Cd2K6Ge9SbAs12 in P2/c, No. 13 by ML-r2SCAN+rVV10 → K0 28.4 GPa
TaW5O18(NO2) in Pm by ML-r2SCAN+U → K0 83 GPa